# ML estimates for known or invented materials (not calculations)

## TaCr2Si2As [P63/mmc]
ML-PBEsol results
size of the spin polarisation at Fermi level: 0.5 %

## Nb3CuPd2 [P-42m]
ML-r2SCAN results
size of the spin polarisation at Fermi level: 2.0 %

## Ba2HfIr3WO14 [P-3m1]
ML-r2SCAN results
size of the spin polarisation at Fermi level: 11.5 %

## LiGdAgTe4 [Pmm2]
ML-r2SCAN results
size of the spin polarisation at Fermi level: 0.5 %